Machine-learning estimates, not calculations

| Crystal | Case | Method | Remark | Result |
|---|---|---|---|---|
| 3C-SiC | Cl on C's site next to O on C's site | surrogate HSE06 | - | binding energy for Cl_C(+1) + O_C(0) → Cl_C–O_C(+1) 1.1 eV |
| monoclinic ZrO2 | Be_Zr-In_Zr complex | surrogate HSE06 | shallow levels aren't counted | -1/-3 level relative to the VBM 1.83 eV |
| polar orthorhombic HfO2 | Be_Hf-Ti_Hf pair | ML-predicted HSE06 | shallow levels aren't counted | 0/-2 thermodynamic level (from VBM) 1.46 eV |
| θ-Al2O3 | O-site P with an adjacent O vacancy [+1] | ML-predicted r2SCAN | - | migration barrier 3.25 eV |